Estimates, from a fitted model

For each compound: ML-estimated modulus of elasticity [gigapascals]; ML-estimated thermal conductivity [W/(m K)]; ML-estimated formation enthalpy [eV/atom]; ML-estimated fusion temperature [K]
Si0.46B4C0.54: 404 45.0 -0.10 2300
AlBGa: 146 78 -0.05 910
ZnSe0.9S0.1: 77 6.3 -0.88 1700
tantalum niobium telluride Ta0.97Nb0.03Te2: 59 3.58 -0.43 1600
titanium molybdenum carbide Ti0.94Mo0.06C: 465 33.1 -0.95 3200
H11C5CuO3: 21.1 2.22 -0.36 390
NbW intermetallic: 225 133 -0.07 3000
Ti0.47Zr0.53B2: 545 106 -1.08 3400